Output of a DFT surrogate for real and hypothetical materials (not first-principles results).

ML-r2SCAN+D4 run on Ge3MoSe4S4 in P2 finished: predicted VBM–CBM gap = 0.95 eV
ML-r2SCAN meta-GGA run on Ba3MgP8Sn4 in I-42d, tetragonal, Sn–Mg exchange defect, charge: 0 finished: site-exchange energy for two neighboring atoms = 0.69 eV
ML-r2SCAN meta-GGA run on C8GeS6 in Pna21, (100) surface finished: valence band maximum below the vacuum level = 5.97 eV
ML-r2SCAN, quasi-harmonic to first order run on rhombohedral lanthanum cobalt oxide finished: r²SCAN orientation-averaged coefficient of linear thermal expansion at room temperature = 9.0 ppm/°C
ML-r2SCAN+rVV10 run on amorphous Si0.62Mg0.17B0.15Al0.06O1.73 (remark: a learned potential made the glass) finished: elastic modulus = 67 GPa
ML-r2SCAN meta-GGA run on Ba2In4Pd3Sn in P-4m2, tetragonal finished: ω_p = 3.82 eV
ML-r2SCAN+rVV10 run on ML MoS2 in contact with IrTe2 finished: energy per unit area to separate the interface into unrelaxed slabs = 0.30 J/m2
ML-r2SCAN+rVV10, quasi-harmonic to first order run on Sc2GaAlTe6 in Cm finished: r²SCAN orientation-averaged coefficient of linear thermal expansion at room temperature = 10.7 ppm/°C
ML-r2SCAN meta-GGA run on Ba5Ga5Ni4Os2Sn in Cmmm, orthorhombic finished: bulk elastic modulus = 42.2 GPa
ML-HSE06 + SOC run on Si1−xGex (x = 0.90625)/AlAs1−xPx (x = 0.125) on a (001) InAs substrate (remark: this method failed a lab check) finished: valence band lineup (Si0.09375Ge0.90625 measured from AlAs0.875P0.125) = 1.01 eV
ML-r2SCAN meta-GGA run on AlCFe3 in R-3m, rhombohedral, Al–Fe exchange defect, charge: 0 finished: site-exchange energy for two neighboring atoms = 1.49 eV
ML-r2SCAN meta-GGA run on Sn in Fd-3m, dilute Cu solute finished: ΔH_sol (elemental solute reference) = 1.29 eV
ML-r2SCAN meta-GGA run on NaBiS2 (sodium bismuth disulfide) in I4_1/amd, tetragonal finished: predicted VBM–CBM gap = 1.01 eV
ML-r2SCAN+rVV10 run on HfO2(110) (Fm-3m) covered by SrSiO3(11-1) (C2/c), lattice match 3 (remark: this method failed a lab check) finished: W_sep = 1.31 J/m2
ML-r2SCAN meta-GGA run on WO3 (tungstic oxide) in C2, monoclinic, (110) surface finished: surface energy per unit area = 0.57 J/m2
an ML model of a dielectric-dependent hybrid + SOC run on β-Al0.25In0.5Ga1.25O3/β-(InxGa1−x)2O3 (x = 0.25) on a (010) β-Ga2O3 substrate (remark: this method failed a lab check) finished: valence band lineup (β-Al0.25In0.5Ga1.25O3 measured from β-In0.5Ga1.5O3) = 0.10 eV
ML-r2SCAN meta-GGA run on Zr7C8 in P-1, (111) surface finished: E_vac − E_F = 3.56 eV
ML-r2SCAN meta-GGA run on Cu2PtTi2 in P4/nmm, tetragonal finished: bulk elastic modulus = 172 GPa
ML-r2SCAN meta-GGA run on amorphous boron magnesium oxynitride (B0.66Mg0.34O0.665N0.443) (remark: a learned potential made the glass) finished: ε(0) = 6.88
ML-HSE06 + SOC run on Si1−xGex (x = 0.0625)/Ge on a (110) Si0.75Ge0.25 substrate (remark: this method failed a lab check) finished: valence band lineup (Si0.9375Ge0.0625 measured from Ge) = -0.93 eV
ML-r2SCAN+rVV10 with HSE06 band edges run on ML SnS in contact with Pd(110) (remark: this method failed a lab check) finished: n-type Schottky barrier = 0.95 eV
ML-r2SCAN meta-GGA run on LaMgNi5Ru2Sn2 in C222, orthorhombic finished: ΔH_f = -0.22 eV/atom
ML-r2SCAN+D3 run on amorphous Se0.37Sb0.27As0.24Si0.12 (remark: a learned potential made the glass) finished: per-atom formation energy = -0.10 eV/atom
ML-r2SCAN meta-GGA run on SrCrO4 (strontium chromate(VI)) in I4_1/a, tetragonal, 300 K finished: isotopically pure lattice thermal conductivity = 2.74 W/(m·K)
ML-HSE06 hybrid DFT run on MnO6PtS in P-31c, trigonal finished: ε_inf = 4.79
ML-r2SCAN with HSE06's shift run on amorphous Ge0.56S0.3In0.14 (remark: a learned potential made the glass; this method failed a lab check) finished: predicted Tauc-plot optical bandgap = 0.48 eV
ML-r2SCAN meta-GGA run on Nb12Al3C8 in P63/mcm, neutral Al vacancy, Al-rich finished: defect formation energy = 2.72 eV
ML-r2SCAN+rVV10 with HSE06 band edges run on Pt(001)/quartz-type SiO2(0001) finished: n-type Schottky barrier = 3.36 eV
ML-r2SCAN+U run on Al4Fe6Ir5O25 in P2_1/c, monoclinic finished: predicted VBM–CBM gap = 0.18 eV
ML-r2SCAN+rVV10 run on amorphous Mg0.53Se0.29Te0.18 (remark: a learned potential made the glass) finished: elastic modulus = 43.7 GPa
ML-HSE06 + SOC run on CdS0.125Se0.5625Te0.3125/Hg0.25Cd0.75Se on Hg0.625Cd0.375S(001) (remark: this method failed a lab check) finished: conduction band lineup (Hg0.25Cd0.75Se measured from CdS0.125Se0.5625Te0.3125) = -0.46 eV
an ML model of a learned potential run on amorphous Ta0.73Si0.14Sc0.13O2.3 finished: density (d) = 5.82 g/cc